orthorhombic Ga4SiSb2Te (Pnnm), at 300 K; ML-r2SCAN+rVV10; isotopically pure lattice thermal conductivity 10 W/m·K
MgHg2S3 (Imm2), at 300 K; ML-DFT-r2SCAN; isotopically pure lattice thermal conductivity 0.9 W/m·K
tetragonal ordered KAl0.5Ga0.5O2 (I-42m), temperature: 300; ML-r2SCAN+rVV10; directionally averaged lattice thermal conductivity κl at room temperature for a monoisotopic composition (Peierls–Boltzmann equation, r2SCAN) 4 W/m·K
monoclinic KTaS3 (P2/c), at 300 K; ML-DFT-r2SCAN; isotopically pure lattice thermal conductivity 1.0 W/m·K
Cu7CoW8O32 (P1), at 300 K; ML-DFT-r2SCAN; isotopically pure lattice thermal conductivity 2.9 W/m·K
hexagonal LaNb7O19 (P-6c2); ML-DFT-r2SCAN; directionally averaged lattice thermal conductivity κl at room temperature for a monoisotopic composition (Peierls–Boltzmann equation, r2SCAN) 1.7 W/m·K
rhombohedral K3YB2O6 (R-3m), at 300 K; ML-DFT-r2SCAN; isotopically pure lattice thermal conductivity 1.5 W/m·K
triclinic KAlB5SbS10 (P-1), at 300 K; ML-DFT-r2SCAN; isotopically pure lattice thermal conductivity 0.9 W/m·K
monoclinic ScAl8SnGeSb8As (C2), temperature: 300; ML-DFT-r2SCAN; directionally averaged lattice thermal conductivity κl at room temperature for a monoisotopic composition (Peierls–Boltzmann equation, r2SCAN) 15 W/m·K
AlOsO4 (P21/c), at 300 K; ML-DFT-r2SCAN; isotopically pure lattice thermal conductivity 28 W/m·K
cubic Be2HgTe3 (P4_332); ML-r2SCAN+rVV10; directionally averaged lattice thermal conductivity κl at room temperature for a monoisotopic composition (Peierls–Boltzmann equation, r2SCAN) 2.7 W/m·K
tetragonal Y4VTe7 (P4/m), at 300 K; ML-r2SCAN+rVV10; isotopically pure lattice thermal conductivity 1.7 W/m·K
monoclinic Al2MnBr8 (C2/c), at 300 K; ML-r2SCAN+U+rVV10; isotopically pure lattice thermal conductivity 0.5 W/m·K
orthorhombic ZnSc2O4 (Imma); ML-DFT-r2SCAN; directionally averaged lattice thermal conductivity κl at room temperature for a monoisotopic composition (Peierls–Boltzmann equation, r2SCAN) 10 W/m·K
rhombohedral Y3Mg2TiS8 (R-3m), at 300 K; ML-r2SCAN+rVV10; isotopically pure lattice thermal conductivity 7 W/m·K
monoclinic Li3SbO4 (lithium orthoantimonate) (P2/c); ML-r2SCAN+rVV10; directionally averaged lattice thermal conductivity κl at room temperature for a monoisotopic composition (Peierls–Boltzmann equation, r2SCAN) 5 W/m·K
monoclinic Rb2Ti2O5 (rubidium dititanate) (C2/m), temperature: 300; ML-DFT-r2SCAN; directionally averaged lattice thermal conductivity κl at room temperature for a monoisotopic composition (Peierls–Boltzmann equation, r2SCAN) 2.3 W/m·K
rhombohedral MgZrF6 (magnesium fluorozirconate) (R-3), at 300 K; ML-r2SCAN+U; isotopically pure lattice thermal conductivity 3.0 W/m·K
monoclinic MgBe2S3 (Cc); ML-r2SCAN+rVV10; directionally averaged lattice thermal conductivity κl at room temperature for a monoisotopic composition (Peierls–Boltzmann equation, r2SCAN) 23 W/m·K
orthorhombic BaNbSbO6 (Pmm2); ML-DFT-r2SCAN; directionally averaged lattice thermal conductivity κl at room temperature for a monoisotopic composition (Peierls–Boltzmann equation, r2SCAN) 3 W/m·K
rhombohedral Ba3Rh(BO3)3 (R-3), at 300 K; ML-DFT-r2SCAN; isotopically pure lattice thermal conductivity 3.1 W/m·K
tetragonal CaMg3Ga8S16 (P-42_1m); ML-r2SCAN+rVV10; directionally averaged lattice thermal conductivity κl at room temperature for a monoisotopic composition (Peierls–Boltzmann equation, r2SCAN) 4 W/m·K
orthorhombic CaLu2S4 (Pnma), at 300 K; ML-DFT-r2SCAN; isotopically pure lattice thermal conductivity 2.9 W/m·K
orthorhombic RbCaAlAs2 (Cccm); ML-DFT-r2SCAN; directionally averaged lattice thermal conductivity κl at room temperature for a monoisotopic composition (Peierls–Boltzmann equation, r2SCAN) 2.5 W/m·K